Rough figures, taken from calculations and perturbed at random

[approximate HSE06] monoclinic HfO2 [P21/c], empty Hf lattice site adjacent to the W_Hf substitutional defect (remark: W_Hf–v_Hf(+2) can rearrange into a lower defect; the host may rearrange around W_Hf–v_Hf(+2); a lower state of W_Hf–v_Hf(+2) may be missing; the host may rearrange around W_Hf–v_Hf(+1); W_Hf–v_Hf can rearrange into a lower defect): +2/+1 ionization level above the VBM = 0.56 eV